{"formula": "CsSrVO4", "sg": "P21/m", "xc": "ML-r²SCAN", "bulk modulus B0 [GPa]": 33}
{"formula": "TaRuRhO6", "sg": "P4_2nm", "xc": "ML-r²SCAN", "bulk modulus B0 [GPa]": 257}